Approximate values: calculated results with some random noise added.

The value we adopt for the approximate hybrid DFT (HSE06) transition level above valence band (+3/+1) of a pair made of a P-on-In antisite and an O-on-P substitution (PIn–OP) in InP is 0.3 eV.
Approximate r2SCAN+rVV10 unrelaxed work of separation for monolayer HfSe2 on AuIn2(111): about 0.4 J/m².
The table lists the approximate r2SCAN+rVV10 with HSE06 band edges hole barrier from the lower sheet into the upper for the 2D heterostructure PtSTe/PtSe$_{2}$ (remark: this method failed a lab check: barrier for holes) as about -0.61 eV.
[approximate hybrid DFT (HSE06)] The binding energy (positive if they attract) (Fermi level at the valence band's top) for a pair made of the Si vacancy and a P-on-Si substitution (VSi–PSi) in 3C-SiC (F$\bar{4}$3m, No. 216) (remark: P_Si–v_Si(+1) can rearrange into a lower defect; P_Si–v_Si can rearrange into a lower defect; v_Si(+1) can rearrange into a lower defect; v_Si can rearrange into a lower defect) is 0.03 eV.
